Estimates for ideal, clean interfaces

BaAg5 (10-10) [P6/mmm] deposited on LaSn3 (111) [Pm-3m] by surrogate r²SCAN+rVV10 → work of separation 1.31 J/m²
ScSe (100) [Fm-3m] deposited on La4Ti3O12 (10-14) [R-3] by surrogate r²SCAN+rVV10 (remark: this method failed a lab check: work of separation) → work of separation 1.21 J/m²
Ti2GaC (0001) [P63/mmc] deposited on Ga (111) [Cmce] by surrogate r²SCAN+rVV10 → work of separation 3.62 J/m²
YSi2 (10-11) [P6/mmm] deposited on KPrS2 (0001) [R-3m] by surrogate r²SCAN+rVV10 (remark: this method failed a lab check: work of separation) → work of separation 0.28 J/m²
Ti2C (111) [Fd-3m] deposited on TbHg (111) [Pm-3m] by surrogate r²SCAN+rVV10 → work of separation 3.16 J/m²
Cmcm AgCuS(001) on Fd-3m Ge(111) by surrogate r²SCAN+rVV10 → work of separation 1.74 J/m²
SrHg (111) [Pm-3m] deposited on YPt3 (100) [Pm-3m] by surrogate r²SCAN+rVV10 → work of separation 2.85 J/m²
ZrPtGe (101) [Pnma] deposited on Fe3Al (111) [Fm-3m] by surrogate r²SCAN+rVV10 → work of separation 3.53 J/m²
Ba2NF (01-12) [R-3m] deposited on TlSe (100) [I4/mcm] by surrogate r²SCAN+rVV10 → work of separation 0.62 J/m²
Ni2Si (001) [Pnma] deposited on Rb2TeCl6 (110) [Fm-3m] by surrogate r²SCAN+rVV10 (remark: this method failed a lab check: work of separation) → work of separation 0.59 J/m²
PrCd (111) [Pm-3m] deposited on Fe (100) [Im-3m] by surrogate r²SCAN+rVV10 → work of separation 2.86 J/m²
Ag (111) [Fm-3m] deposited on K3P (0001) [P63/mmc] by surrogate r²SCAN+rVV10 (remark: this method failed a lab check: work of separation) → work of separation 0.56 J/m²
RuB2 (100) [Pmmn] deposited on Rb2Te (111) [Fm-3m] by surrogate r²SCAN+rVV10 (remark: this method failed a lab check: work of separation) → work of separation 0.58 J/m²
Sn (110) [I41/amd] deposited on Ta (111) [Im-3m] by surrogate r²SCAN+rVV10 → work of separation 3.42 J/m²
NiAl(110) on NaTaO3(120) (orthorhombic perovskite structure) by surrogate r²SCAN+rVV10 (remark: this method failed a lab check: a work of adhesion's change between two substrates) → work of separation 0.76 J/m²
Fm-3m Au(110) on P63/mmc Ru(10-11) by surrogate r²SCAN+rVV10 → work of separation 3.25 J/m²
CaGa2As2 (10-14) [R-3m] deposited on Na2Se (111) [Fm-3m] by surrogate r²SCAN+rVV10 → work of separation 0.51 J/m²
Fm-3m Na2S(110) on R3c BiFeO3(11-20) by surrogate r²SCAN+rVV10 → work of separation 1 J/m²
TaN (100) [Fm-3m] deposited on RuAl (111) [Pm-3m] by surrogate r²SCAN+rVV10 → work of separation 4.31 J/m²
AgMg (110)/SrMoO4 (112) by surrogate r²SCAN+rVV10 (remark: this method failed a lab check: a work of adhesion's change between two substrates) → work of separation 0.74 J/m²
Nb2GaC (0001) [P63/mmc] deposited on WO3 (001) [P4/nmm] by surrogate r²SCAN+rVV10 (remark: this method failed a lab check: work of separation) → work of separation 2.93 J/m²
Ta (110) [Im-3m] deposited on Al (100) [Fm-3m] by surrogate r²SCAN+rVV10 → work of separation 4.4 J/m²
I4/mmm TiAl3(101) on Pm-3m ScPt(110) by surrogate r²SCAN+rVV10 → work of separation 2.98 J/m²
HoRh (110) [Pm-3m] deposited on SiO2 (01-11) [P3221] by surrogate r²SCAN+rVV10 (remark: this method failed a lab check: work of separation) → work of separation 2.58 J/m²
NbC (100) [Fm-3m] deposited on LaH2 (111) [Fm-3m] by surrogate r²SCAN+rVV10 → work of separation 1.58 J/m²
TaNi2 (110) [I4/mmm] deposited on InF3 (10-11) [R-3c] by surrogate r²SCAN+rVV10 (remark: this method failed a lab check: work of separation) → work of separation 2.26 J/m²
CdS (10-10) [P63mc] deposited on BaCu2S2 (100) [Pnma] by surrogate r²SCAN+rVV10 → work of separation 0.92 J/m²
Mn2Au (001) [I4/mmm] deposited on Zr5Te4 (100) [I4/m] by surrogate r²SCAN+rVV10 → work of separation 1.47 J/m²
Ti3InN (111) [Pm-3m] deposited on V2GaC (0001) [P63/mmc] by surrogate r²SCAN+rVV10 → work of separation 5.13 J/m²
SrF2 (110) [Fm-3m] deposited on B (11-20) [R-3m] by surrogate r²SCAN+rVV10 → work of separation 1.16 J/m²
Ni (110) [Fm-3m] deposited on Cu3Al (001) [Pmmn] by surrogate r²SCAN+rVV10 → work of separation 3.96 J/m²
R-3m KLaS2(10-11) on Fm-3m Ar(111) by surrogate r²SCAN+rVV10 → work of separation 0.1 J/m²